ML-r2SCAN+rVV10 gives the (001) surface of Au5Se2 (gold selenide) (I4/mmm) a work function of 5.25 eV.
ML-r2SCAN meta-GGA gives the (0001) surface of Ca-Ga compound Ca4Ga3 (R-3m) a work function of 2.64 eV.
ML-r2SCAN meta-GGA gives the (111) surface of Ho-Fe-Ir compound Ho2FeIr (Fm-3m) a work function of 3.07 eV.
ML-r2SCAN+rVV10 predicts that the (10-11) surface of Rb-Ba compound Rb2Ba (P63/mmc) has a work function of 2.17 eV.
ML-r2SCAN meta-GGA gives the (001) surface of W-Rh-Pd compound W8RhPd2 (C2/m) a work function of 4.60 eV.
ML-DFT (PBEsol) gives the (110) surface of Li-Mg-Au-Al compound LiMgAuAl (F-43m) a work function of 3.93 eV.
ML-r2SCAN meta-GGA predicts that the (151) surface of HfSi2 (Cmcm) has a work function of 4.33 eV.
ML-r2SCAN meta-GGA gives the (110) surface of La-Au-Al compound La3Au6Al2 (Im-3m) a work function of 3.44 eV.
ML-r2SCAN meta-GGA gives the (100) surface of Cr-Co-Ir compound Cr2CoIr (I4/mmm) a work function of 4.44 eV.
ML-r2SCAN+rVV10 predicts that the (110) surface of AuTaS3 (Cmcm) has a work function of 5.54 eV.
ML-r2SCAN+rVV10 gives the (010) surface of La3Ir8B3 (lanthanum iridium boride) (Immm) a work function of 3.83 eV.
ML-r2SCAN+rVV10 gives the (101) surface of Ge2IrSn2Sr2Zn (I4/mmm) a work function of 3.25 eV.
ML-r2SCAN+rVV10 gives the (100) surface of Ba2MgScSe5 (barium magnesium scandium selenide) (Cmc21) a work function of 4.92 eV.
ML-r2SCAN meta-GGA gives the (010) surface of Pt5AgGe2 (platinum silver germanide) (Cmmm) a work function of 4.61 eV.
ML-r2SCAN meta-GGA gives the (100) surface of rock-salt uranium nitride a work function of 2.21 eV.
ML-DFT (PBEsol) gives the (100) surface of Ca-Cu-Sn compound CaCuSn (F-43m) a work function of 3.57 eV.
ML-r2SCAN meta-GGA predicts that the (111) surface of Ru-Zn-Ga compound Ru2ZnGa2 (P4/mbm) has a work function of 4.60 eV.
ML-r2SCAN meta-GGA predicts that the (11-21) surface of Dy2I3O6 (P63/mcm) has a work function of 4.74 eV.
ML-r2SCAN meta-GGA predicts that the (111) surface of Sm4TaN5 (samarium tantalum nitride) (C2/m) has a work function of 2.02 eV.
ML-r2SCAN meta-GGA predicts that the (010) surface of Y2PtZn (Amm2) has a work function of 3.27 eV.
ML-r2SCAN meta-GGA gives the (010) surface of Sr2Ir5Ge4 (strontium iridium germanide) (Fmmm) a work function of 2.68 eV.
ML-r2SCAN+rVV10 gives the (102) surface of BiCu2Ni2SbZn4 (I4/mmm) a work function of 4.42 eV.
ML-r2SCAN meta-GGA gives the (20-1) surface of Ta-W-Mo compound Ta6W2Mo (C2/m) a work function of 4.32 eV.
ML-r2SCAN meta-GGA gives the (112) surface of Ni-Ga compound Ni5Ga (I-42m) a work function of 4.79 eV.